Formula & Symmetry & Method & Predicted band gap [eV] \\
\hline
KCa6V4O17 & C2/m & ML-DFT-HSE06 & 2.2 \\
AgCrSnSe3 & Cmcm & ML-DFT-HSE06 & 0.8 \\